Machine-learning estimates, not calculations

Calculations on Zr2Si (001) with a TiSb2 (110) overlayer with ML-estimated r2SCAN+rVV10 yield a work of separation (WoS) of 2.54 J/m^2.

Calculations on YMg (100) with a Mo2N (001) overlayer with ML-estimated r2SCAN+rVV10 yield a work of separation (WoS) of 2.71 J/m^2.